Surrogate-model predictions

Fe(110)/MoN(10$\bar{1}$0) interface; ML-estimated r2SCAN+rVV10 (remark: this method has passed no lab check, and failed one on pairs that react); work of separation 3.49 J/m²
C2/m NbAs2(001) on Pnma SrY2O4(101); ML-estimated r2SCAN+rVV10 (remark: this method failed a lab check: work of separation); work of separation 1.24 J/m²
Sn(110) covered by Bi$_{4}$Se$_{3}$(0001); ML-estimated r2SCAN+rVV10; work of separation 0.54 J/m²
P63/mmc Co(0001) on R-3c Ti2O3(11-20); ML-estimated r2SCAN+rVV10; work of separation 2.65 J/m²
Ge(100) covered by Sc$_{3}$InN(100); ML-estimated r2SCAN+rVV10 (remark: this method failed a lab check: work of separation); work of separation 2.22 J/m²
Sr$_{3}$SiO$_{5}$(110) covered by Mg(0001); ML-estimated r2SCAN+rVV10 (remark: this method failed a lab check: work of separation); work of separation 0.71 J/m²
Ti$_{2}$N(111) covered by In(101); ML-estimated r2SCAN+rVV10; work of separation 2.41 J/m²
IrSi(101) covered by FeCo(110); ML-estimated r2SCAN+rVV10; work of separation 4.11 J/m²
La$_{2}$BiO$_{2}$(103) covered by ThTe(110); ML-estimated r2SCAN+rVV10; work of separation 1.25 J/m²
AgAlS$_{2}$(101) covered by LaRh(001); ML-estimated r2SCAN+rVV10 (remark: this method failed a lab check: work of separation); work of separation 1.84 J/m²
LaCuO$_{2}$(11$\bar{2}$0) covered by NbP(001); ML-estimated r2SCAN+rVV10 (remark: this method failed a lab check: work of separation); work of separation 2.36 J/m²
Cmcm CaTi2O4(021) on I4/mmm WSi2(001); ML-estimated r2SCAN+rVV10; work of separation 3.07 J/m²
R-3m NaTlO2(10-14) on Fm-3m CdO(100); ML-estimated r2SCAN+rVV10; work of separation 1.49 J/m²
Nb(110) covered by Mo$_{3}$B$_{2}$(100); ML-estimated r2SCAN+rVV10; work of separation 5.24 J/m²
NbB(001) covered by ThTe(110); ML-estimated r2SCAN+rVV10; work of separation 2.65 J/m²
CaO(100) covered by Cu$_{15}$Si$_{4}$(100); ML-estimated r2SCAN+rVV10 (remark: this method failed a lab check: work of separation); work of separation 1.27 J/m²